ML-r²SCAN predicts that CaSnF4 (Cmcm) has a hole mass of 2.22 m_e.

ML-r²SCAN+rVV10 predicts that amorphous Hf56B26Al18 oxide (remark: a learned potential made the glass) has a density of 6.95 g/cm³.